Estimated by a model fitted to DFT

ML-predicted r2SCAN+rVV10 gives P6/mmm LaCu2(10-10) on P42/mnm MoO2(100) an ideal work of separation of 2.42 J/m2. ML-predicted r2SCAN+rVV10 predicts that I4/mcm Pt3Ge(101) on Pm-3m YPd3(100) has an ideal work of separation of 3.6 J/m2. ML-predicted r2SCAN+rVV10 gives NdTe(100) with a Ni$_{3}$C(10$\bar{1}$4) overlayer an ideal work of separation of 2.52 J/m2. ML-predicted r2SCAN+rVV10 gives LiPb(01$\bar{1}$2) with a NiB(010) overlayer an ideal work of separation of 1.77 J/m2. ML-predicted r2SCAN+rVV10 gives I4/mcm Zr2Si(101) on Cmcm CrB(111) an ideal work of separation of 3.7 J/m2. ML-predicted r2SCAN+rVV10 predicts that NdPdBi(110) with a Ni(111) overlayer (remark: this method failed a lab check: work of separation) has an ideal work of separation of 2.51 J/m2. ML-predicted r2SCAN+rVV10 predicts that Ba$_{2}$PbO$_{4}$(110) with a TiW(110) [bcc (110)] overlayer (remark: this method failed a lab check: work of separation) has an ideal work of separation of 3.72 J/m2. ML-predicted r2SCAN+rVV10 predicts that Fm-3m VN(100) on Pm-3n Nb3Te(100) has an ideal work of separation of 2.54 J/m2. ML-predicted r2SCAN+rVV10 predicts that Zn$_{2}$SnO$_{4}$(001) [spinel (100)] with a CuRhO$_{2}$(01$\bar{1}$2) overlayer has an ideal work of separation of 2.45 J/m2. ML-predicted r2SCAN+rVV10 gives Pm-3m Mg3NF3(100) on P21/c NdSe2(100) an ideal work of separation of 0.87 J/m2. ML-predicted r2SCAN+rVV10 gives SrCl$_{2}$(111) with a NaNO$_{3}$(0001) overlayer an ideal work of separation of 0.4 J/m2. ML-predicted r2SCAN+rVV10 gives YP(100) with a LiPd(0001) overlayer an ideal work of separation of 1.85 J/m2. ML-predicted r2SCAN+rVV10 predicts that R-3m KPrO2(10-14) on Pmc21 ScAlN2(010) [wurtzite (10-10)] has an ideal work of separation of 1.05 J/m2. ML-predicted r2SCAN+rVV10 gives CaWO$_{4}$(001) with a Cs$_{2}$ZrCl$_{6}$(100) overlayer an ideal work of separation of 0.24 J/m2. ML-predicted r2SCAN+rVV10 gives TmIn$_{3}$(100) with an α-W(100) overlayer an ideal work of separation of 4.1 J/m2. ML-predicted r2SCAN+rVV10 predicts that ZnV$_{2}$O$_{6}$(001) with a BeS(110) overlayer has an ideal work of separation of 0.73 J/m2.